Rb6ScSbPt2F18 in P21 was studied in ML-r2SCAN meta-GGA, where its elastic stiffness constant C11 equals 46 GPa. Within ML-r2SCAN+rVV10 with HSE06 band edges, the Cr2O3(01-12)/CuGaSe2(110) heterojunction is found to have a conduction band discontinuity ΔEc (positive if higher in the film) of 1.27 eV.